Sr₁₂Al₅CrIn₂Co₄(110) surface [P4̄]
functional: ML-r²SCAN
workfunction: 2.56 eV

InP₃ on top of AlN(101̄0)
functional: ML-r²SCAN with HSE06 band edges
remark: this method failed a lab check
electron injection barrier: 2.34 eV

barium vanadium oxide (Ba₃V₄O₁₃) [C2/c], (100) surface plane, from the bulk band edges
functional: ML-HSE06
ionization potential: 7.02 eV

VW₄Ta₄ intermetallic [Fmmm]
functional: ML-r²SCAN
elastic shear modulus: 85 GPa

Li₂CaMg intermetallic [Pmma], (111) surface plane
functional: ML-r²SCAN
workfunction: 3.03 eV

silver zinc fluoride (Ag₂Zn₃F₈) [C2/m]
functional: ML-r²SCAN
hole effective mass: 7.3 m0

Sr7CaNb2GeO15 [R-3c]
functional: ML-PBEsol+U
remark: without LO-TO splitting
highest Γ-point phonon frequency: 780 cm-1

CuRhS2 [P21/m]
functional: ML-r²SCAN
bulk modulus B: 103 GPa

amorphous SiO2/HfO2 with an oxide layer of 75% Sr and 25% Ce
functional: ML-r²SCAN
remark: a learned potential made the glass; this method failed a lab check; the HfO2 is largely crystalline
change in threshold voltage: -0.912 V

manganese platinum sulfide (Mn₂PtS₆) [C2/m], (201̄) surface plane
functional: ML-r²SCAN+rVV10
ionization potential: 6.07 eV

Ti₀.₄₄Si₀.₃₁Hf₀.₂₅Ox glass
functional: ML-r²SCAN with HSE06's shift
remark: a learned potential made the glass; this method failed a lab check
estimated Tauc band gap: 4.35 eV

Y₂Pd₃Sn₂ intermetallic [R3m], Pdᵢ diffusion, path: the easiest
functional: ML-r²SCAN on a learned potential's paths
migration energy ΔEm: 0.72 eV